Neural-network predictions for real and hypothetical materials

NbIrBaAl [F-43m] by ML-DFT (r2SCAN) → dielectric loss factor ε″ at 633 nm wavelength 17
Ca2Hf3Te8 [C2/m] by ML-DFT (r2SCAN) → compressional wave velocity 3.0 km/s
Ca2HfAg2PbF12 [P-1] by ML-r2SCAN+rVV10 and HSE06 → infrared intensity I_IR of the strongest IR-active phonon 689 km/mol
Ni3RhZn [No. 11] by ML-DFT (r2SCAN) → elastic tensor component C66 96 GPa
HfSc3W8 [No. 12] by ML-DFT (r2SCAN) → E_coh with spin-orbit coupling 6.6 eV per atom
SrLiCu2F7 [No. 2] by ML-r2SCAN shifted to the HSE06 gap → c-axis refractive index at 589 nm 1.5
ordered CaMg0.5Zn0.5 [No. 225] by ML-DFT (r2SCAN) → visible transmittance T_vis at a film thickness of 10 nm 35 %
BaV3O8 [No. 5] by ML-r2SCAN+U and HSE06 → largest longitudinal component of the piezoelectric stress tensor in any direction 0.7 C/m2
Sr3LiF7 [Cmcm] by ML-r2SCAN shifted to the HSE06 gap → optical anisotropy Δn in the long-wavelength limit 0.006
Tl2CoGeO6 [No. 146] by ML-r2SCAN+U → spontaneous magnetization 0.01 T
Cu5Be2B5Te12 [No. 82], interstitial H atom (H_i) by ML-r2SCAN+rVV10, against HSE06's band edges → ionisation energy of the defect's deepest level with respect to the closer band edge 0.30 eV
K2AuCoS4 [No. 70] by ML-DFT (r2SCAN) → effective electron mass in the c direction 5 m0
NbON [C2/m] by ML-r2SCAN shifted to the HSE06 gap → ν_d 11
BaLaH5 [No. 109] by ML-r2SCAN with spin–orbit coupling → r2SCAN E_g w/ SOC 1.8 eV
Rb2Cr3ZrO12 [No. 166] by ML-DFT (r2SCAN) → predicted smallest direct gap including spin–orbit coupling (SOC) 2.5 eV
Nd3GaCl9F3 (0001) [No. 164] by ML-r2SCAN+rVV10 (remark: 4f levels left out) → predicted band gap energy at the crystal face 4.7 eV
LaY3Ga4 [No. 123] by ML-DFT (r2SCAN) → imaginary part of the interband dielectric function at 1.5 eV 41
CaMg2SnTe4P12Se9 [No. 10] by ML-hybrid DFT (HSE06) → birefringence 0.44
Cs3SiTe2 [R-3c] by ML-r2SCAN+rVV10 → cell volume per atom 48 A^3/atom
Ba3Y2O6 [No. 139] by ML-r2SCAN shifted to the HSE06 gap → refractive index at 589 nm (E ⊥ c) 2.0
W2ScFe5Cu2 [No. 127] by ML-DFT (r2SCAN) → degree of transport spin polarisation 18 %
Rb3FeSi5O12(OH)2 [No. 9] by ML-r2SCAN shifted to the HSE06 gap → direct optical absorption coefficient α at λ = 589 nm 0 per μm
paraelectric BaAl2O4(0001) covered by hexagonal TaSi2(10-10) by ML-r2SCAN+rVV10 → shortest interfacial contact distance 1.9 angstrom
LuNiSb [No. 216] by ML-DFT (r2SCAN) → Θ_D from the first moment of the phonon DOS 275 K
La20Ga7As12 [No. 109] by ML-r2SCAN+rVV10 → predicted E_g (with SOC) 0.0 eV
Ca2CuIrO6 [No. 1] by ML-DFT (r2SCAN) → predicted derivative of the smallest direct gap with respect to ln V 1.1 eV
K3Y2BiO6 [C2/m] by ML-r2SCAN shifted to the HSE06 gap → ν_d 24
Ag6MnSe4 [No. 186] by ML-DFT (r2SCAN) → phonon contribution to the Helmholtz free energy (T = 200 K) -26 meV per atom
V3Ag12GeIr4Pt [No. 115] by ML-DFT (r2SCAN) → imaginary part of the interband dielectric function at 5 eV 5.9
Au(001) bonded to NbB(111) by ML-r2SCAN+rVV10 (remark: this method failed a lab check) → Young contact angle θ_Y 0 °
Y4Ga3Co8Cu2Pd3 [No. 115] by ML-DFT (r2SCAN) → B 123 GPa
Sc6Ni14PtSi7 [R3m] by ML-DFT (r2SCAN) → product of resistivity and electron mean free path along the least favourable axis 37 ×10⁻¹⁶ Ω m²